# A fitted model's guesses for real and hypothetical materials (not first-principles results)

Within ML-r²SCAN+rVV10, Zr (0001)/RhSi (001) (FeSi type) (remark: this method failed a lab check) is found to have an ideal work of separation (W_sep) of 4.1 J/m².
TiN(001) on Hf-ended HfB2(0001) (aluminium diboride structure) was studied in ML-r²SCAN+rVV10 (remark: this method failed a lab check), where its ideal work of separation (W_sep) equals 2.9 J/m².
orthorhombic PdY2O4 (010) (Cmce) (from the bulk band edges) was studied in ML-HSE06, where its ionization potential equals 6.4 eV.
Within ML-r2SCAN, SiO2/HfO2 (amorphous, oxide dipole layer with Cs/Te = 50/50) (remark: a learned potential made the glass; this method failed a lab check; the HfO2 is largely crystalline) is found to have a ΔVth of -1.50 V.
Within ML-r²SCAN+rVV10 with HSE06 band edges, monolayer SnO on Os(10-10) (remark: this method failed a lab check) is found to have an electron injection barrier of 2.0 eV.
orthorhombic GaYO3 (Pnma) was studied in ML-PBE0, where its total (electronic + ionic) dielectric constant equals 19.
Within ML-r2SCAN, orthorhombic AlCo4Ce (Cmmm) is found to have a room-temperature resistivity of 40 micro-ohm cm.
Within ML-r2SCAN, rhombohedral SnSc3Li3S8 (R-3m) is found to have a conduction-band effective mass of 0.5 m_e.